Source of all values: a machine-learned model estimating the named method's output, not calculations or measurements. Some random noise has been added.

The ML-predicted r2SCAN+rVV10 number for the relaxed adhesion energy (work per area to split the interface, minimized over which surface keeps the impurity) of the Ag(111)/Ni2Si(210) (Co2Si structure) junction incorporating nitrogen at 0.25 monolayer coverage (remark: this method has passed no lab check, and failed one on pairs that react) is 2.1 J/m^2.
Property: binding energy (positive if they attract) (between neutral defects); system: a complex of Pt in an interstitial position and Mo in an interstitial position in zincblende gallium(III) phosphide (F-43m); ML-predicted DFT-HSE06 value: 1.3 eV.
Method: ML-predicted DFT-r2SCAN; property: dopant segregation energy (best interface site relative to the semiconductor interior, negative if the interface is preferred); structure: the manganese interstitial at the boundary between Ge(111) and a film of Lu3Si5 (AlB2 type with ordered vacancies) (remark: an idealized interface); value: -3.1 eV.
Question: For B-terminated ZrB2(0001) (aluminium diboride structure) covered first with 0.56 ML of nitrogen and then with NiAl(110) (remark: not checked against measurements), what is the relaxed separation work (lower of the values for leaving the impurity on the film or on the substrate) in ML-predicted DFT-r2SCAN? Answer: 1.2 J/m^2.
Estimated pair dissociation energy (energy needed to split the neutral pair into isolated neutral defects) for a defect pair in monolayer WS2 with an adsorbed hydrogen atom next to the nitrogen-on-S substitution (ML-predicted DFT-HSE06): about 3.5 eV.
If you need the relaxed work of separation (cost per unit area of detaching the film, with the impurity on the more favourable face) for HfO2(100) (polar orthorhombic hafnia structure) coated with In(101), with carbon at a coverage of 1/4 ML at the boundary (remark: this method failed a lab check: a work of adhesion's change between two substrates), ML-predicted r2SCAN+rVV10 gives 0.7 J/m^2.
The ML-predicted DFT-HSE06 functional places the binding energy (separated minus paired, all defects neutral) for the 1NN complex of one indium atom in place of a host Mo atom with carbon substituting for Mo in monolayer MoS2 at 1.49 eV.
The ML-predicted DFT-r2SCAN data give the interfacial dopant segregation energy for silicon on a host lattice site at the buried interface of HfO2-covered Ge(001) (remark: an idealized interface; a learned potential made the glass) as -2.0 eV.
For the pairing energy (neutral pair from neutral constituents, energy cost of separating the pair) of the (Ta_{i}–Zr_{i}) defect complex in diamond cubic Si, ML-predicted DFT-HSE06 yields 1.73 eV.
Applied to an extra zirconium atom between lattice sites at the Si(110) face beneath a layer of Ru (remark: an idealized interface), ML-predicted DFT-r2SCAN gives the segregation energy (dopant energy at the best interface site minus that inside the semiconductor) as -2.11 eV.
Question: For phosphorus at a site normally held by Si in the interfacial region of In0.9P0.1O1.6/Si(001) (remark: an idealized interface; a learned potential made the glass), what is the interface segregation energy (lowest-energy interface site minus semiconductor bulk site) in ML-predicted DFT-r2SCAN? Answer: -0.6 eV.
Question: For the RuAl(110)/ReB2(10-10) (rhenium diboride structure) boundary decorated with titanium at 13.0 atoms per nm² (remark: not checked against measurements), what is the film-substrate work of separation (including relaxation, with the impurity remaining on the surface where it is more stable) in ML-predicted DFT-r2SCAN? Answer: 4.5 J/m^2.
Entry for the Pt(111)/MgGa2O4(001) (spinel structure) junction incorporating 1.2e15 titanium atoms per square centimetre (remark: this method failed a lab check: a work of adhesion's change between two substrates): ML-predicted r2SCAN+rVV10 work of separation = 2.5 J/m^2.
For reference, the ML-predicted DFT-HSE06 E_bind for neutral pair from neutral constituents (positive means attraction) for the vanadium interstitial adjacent to hydrogen on the arsenic site in cubic GaAs is 2.2 eV.
The predicted segregation energy (dopant energy at the best interface site minus that inside the semiconductor) for the sodium interstitial at the Si(001) face beneath a layer of Cu (remark: an idealized interface), using ML-predicted DFT-r2SCAN, is about -1.27 eV.
